Surrogate-model predictions

LaRu2 (111) on top of NaBiO3 (0001) was studied in estimated r2SCAN+rVV10 (remark: this method failed a lab check: work of separation), where its work of separation equals 5 J/m².
Within estimated r2SCAN+rVV10, P4/mmm TaRu(110) on I41/amd Sn(110) is found to have a work of separation of 3 J/m².
Within estimated r2SCAN+rVV10, R-3m SrZrN2(10-14) on P4/nmm AgLaOS(102) is found to have a work of separation of 1 J/m².
MgB2 (10-11) on top of TiO2 (110) [P42/mnm] was studied in estimated r2SCAN+rVV10 (remark: this method failed a lab check: work of separation), where its work of separation equals 1.5 J/m².
Within estimated r2SCAN+rVV10, Ag (110) on top of ScAl3 (100) is found to have a work of separation of 2.2 J/m².
Pnma NaMgF3(001) on F-43m ErNiSb(110) was studied in estimated r2SCAN+rVV10, where its work of separation equals 0.8 J/m².
Within estimated r2SCAN+rVV10, P42/n Nb3Si(110) on Pm-3m YAg(110) is found to have a work of separation of 2.9 J/m².
Within estimated r2SCAN+rVV10, the interface between Pb (111) and SiO2 (110) (rutile structure) (remark: this method failed a lab check: a work of adhesion's change between two substrates) is found to have a work of separation of 0.5 J/m².
YbPd (110) on top of MnPt (101) was studied in estimated r2SCAN+rVV10, where its work of separation equals 2.6 J/m².
YSb (100) on top of VB (010) was studied in estimated r2SCAN+rVV10, where its work of separation equals 3.3 J/m².
Within estimated r2SCAN+rVV10, Nb2Se3 (10-1) on top of ScNi2 (100) is found to have a work of separation of 1.9 J/m².
Ru2Si (100) on top of SiGe (110) was studied in estimated r2SCAN+rVV10 (remark: this method failed a lab check: work of separation), where its work of separation equals 4.2 J/m².
PtSb (10-10) on top of hexagonal Co (0001) was studied in estimated r2SCAN+rVV10, where its work of separation equals 2.2 J/m².
Fm-3m Co(111) on Pm-3m SrMg(100) was studied in estimated r2SCAN+rVV10, where its work of separation equals 2.4 J/m².
Within estimated r2SCAN+rVV10, NbP (001) on top of ScS (100) is found to have a work of separation of 2.2 J/m².
the interface between RuAl (110) and V-terminated SrVO3 (001) (cubic perovskite structure) was studied in estimated r2SCAN+rVV10 (remark: this method has passed no lab check, and failed one on pairs that react), where its work of separation equals 1.9 J/m².